Values estimated by a neural network for possibly hypothetical materials

[ML-r²SCAN] monoclinic CuIn10Mg2ScSr2 (Pm): incompressibility = 46.5 GPa
[ML-r²SCAN+rVV10] Rh(111)/ML phosphorene: work of adhesion W_adh for rigid separation = 3.84 J m-2
[ML-r²SCAN] tetragonal Ga3MnPt4Sr2 (P-4m2): incompressibility = 104 GPa
[ML-r²SCAN+rVV10] cubic elemental iron (Fe) (Fm-3m), (100)-oriented surface: E_surf = 2.71 J m-2
[ML-r²SCAN] HfZrTiSi4SbSe (Pmm2), (001) surface: E_surf = 0.21 J m-2
[ML-r²SCAN] monoclinic Li2O4Pu (C2/c): directionally averaged lattice thermal conductivity κl at 300 K for a monoisotopic composition (Peierls–Boltzmann equation, r2SCAN) = 5.4 W m-1 K-1
[ML-r²SCAN+rVV10] monoclinic CuS3ScTl (P21/m), (010)-oriented surface: E_surf = 0.41 J m-2
[ML-r²SCAN+rVV10] triclinic Al2HgMgS5 (P-1), neutral vacant S site, S-rich: E_form = 1.80 eV